# Neural-network predictions for known or invented materials

* amorphous Al53Si25B22 oxynitride with 51% N: ML-r2SCAN+rVV10 (remark: a learned potential made the glass) formation energy relative to the pure elements -2.01 eV atom⁻¹
* non-crystalline Fe0.74Zn0.07B0.19: ML-r2SCAN (remark: a learned potential made the glass) formation energy relative to the pure elements 0.05 eV atom⁻¹
* Sn0.65B0.24Te0.11 glass: ML-r2SCAN+rVV10 (remark: a learned potential made the glass) formation energy relative to the pure elements 0.17 eV atom⁻¹
* As0.42Te0.23Se0.35 glass: ML-r2SCAN+rVV10 (remark: a learned potential made the glass) formation energy relative to the pure elements 0.04 eV atom⁻¹
* amorphous Ti41Si33Nb26 oxide: ML-r2SCAN+rVV10 (remark: a learned potential made the glass) formation energy relative to the pure elements -3.04 eV atom⁻¹
* Zn0.36Te0.13Se0.51 glass: ML-r2SCAN+rVV10 (remark: a learned potential made the glass) formation energy relative to the pure elements -0.45 eV atom⁻¹
* amorphous Te51Ti39P10 oxide: ML-r2SCAN+rVV10 (remark: a learned potential made the glass) formation energy relative to the pure elements -2.07 eV atom⁻¹
* Ge0.29As0.25Se0.46 glass: ML-r2SCAN+rVV10 (remark: a learned potential made the glass) formation energy relative to the pure elements -0.09 eV atom⁻¹
* non-crystalline Fe0.58Cr0.19Si0.06P0.17: ML-r2SCAN (remark: a learned potential made the glass) formation energy relative to the pure elements -0.05 eV atom⁻¹
* Nb0.83Ge0.17O2.42 glass: ML-r2SCAN+rVV10 (remark: a learned potential made the glass) formation energy relative to the pure elements -2.66 eV atom⁻¹
* Nb0.64Zn0.19Hf0.17O2.13 glass: ML-r2SCAN+rVV10 (remark: a learned potential made the glass) formation energy relative to the pure elements -2.85 eV atom⁻¹
* amorphous Ge51Sb15Se34: ML-r2SCAN+rVV10 (remark: a learned potential made the glass) formation energy relative to the pure elements -0.02 eV atom⁻¹
* lanthanum hafnium tin oxynitride glass (Hf/(La+Hf+Sn) = 0.43, Sn/(La+Hf+Sn) = 0.13, N/(N+O) = 0.13): ML-r2SCAN+rVV10 (remark: a learned potential made the glass) formation energy relative to the pure elements -3.23 eV atom⁻¹
* amorphous Fe51H49 at 1.638 g/cm³: ML-r2SCAN+rVV10 (remark: a learned potential made the glass) formation energy relative to the pure elements 0.14 eV atom⁻¹
* Sn0.04As0.12S0.84 glass: ML-r2SCAN+rVV10 (remark: a learned potential made the glass) formation energy relative to the pure elements 0.01 eV atom⁻¹
* amorphous As21Ge19Si39Se21: ML-r2SCAN+rVV10 (remark: a learned potential made the glass) formation energy relative to the pure elements -0.02 eV atom⁻¹
* silicon aluminum oxynitride glass (Al/(Si+Al) = 0.49, N/(N+O) = 0.45): ML-r2SCAN+rVV10 (remark: a learned potential made the glass) formation energy relative to the pure elements -2.16 eV atom⁻¹
* aluminum hafnium oxynitride glass (Hf/(Al+Hf) = 0.17, N/(N+O) = 0.11): ML-r2SCAN+rVV10 (remark: a learned potential made the glass) formation energy relative to the pure elements -3.08 eV atom⁻¹
* Ta0.36Nb0.12Mg0.08B0.44 glass: ML-r2SCAN (remark: a learned potential made the glass) formation energy relative to the pure elements -0.24 eV atom⁻¹
* amorphous Ta11.9Zr11.6Te7.8O68.7: ML-r2SCAN+rVV10 (remark: a learned potential made the glass) formation energy relative to the pure elements -2.80 eV atom⁻¹
* amorphous La71Te29 oxide: ML-r2SCAN+rVV10 (remark: a learned potential made the glass) formation energy relative to the pure elements -2.91 eV atom⁻¹
* amorphous Nb65Si29Ta6 oxide: ML-r2SCAN+rVV10 (remark: a learned potential made the glass) formation energy relative to the pure elements -2.88 eV atom⁻¹
* Zr0.33Ta0.16C0.51 glass (2.004 g/cc): ML-r2SCAN+rVV10 (remark: a learned potential made the glass) formation energy relative to the pure elements -0.38 eV atom⁻¹
* Zn0.46Si0.07S0.47 glass: ML-r2SCAN+rVV10 (remark: a learned potential made the glass) formation energy relative to the pure elements -0.81 eV atom⁻¹
* titanium magnesium boron oxynitride glass (Mg/(Ti+Mg+B) = 0.29, B/(Ti+Mg+B) = 0.07, N/(N+O) = 0.05): ML-r2SCAN+rVV10 (remark: a learned potential made the glass) formation energy relative to the pure elements -3.09 eV atom⁻¹
* non-crystalline Fe0.85Ta0.06Si0.03B0.06: ML-r2SCAN (remark: a learned potential made the glass) formation energy relative to the pure elements 0.09 eV atom⁻¹
* Te0.87Al0.13O1.94 glass: ML-r2SCAN+rVV10 (remark: a learned potential made the glass) formation energy relative to the pure elements -1.31 eV atom⁻¹
* non-crystalline Ca0.68Zr0.29Y0.03: ML-r2SCAN (remark: a learned potential made the glass) formation energy relative to the pure elements 0.19 eV atom⁻¹
* Ti0.43Si0.26La0.21Hf0.1O1.895 glass: ML-r2SCAN+rVV10 (remark: a learned potential made the glass) formation energy relative to the pure elements -3.39 eV atom⁻¹
* Fe0.54Ge0.1Te0.36 glass: ML-r2SCAN+rVV10 (remark: a learned potential made the glass) formation energy relative to the pure elements 0.06 eV atom⁻¹
* Ge0.35P0.1Se0.5S0.05 glass: ML-r2SCAN+rVV10 (remark: a learned potential made the glass) formation energy relative to the pure elements -0.13 eV atom⁻¹
* Sn0.15Ge0.06Te0.79 glass: ML-r2SCAN+rVV10 (remark: a learned potential made the glass) formation energy relative to the pure elements 0.03 eV atom⁻¹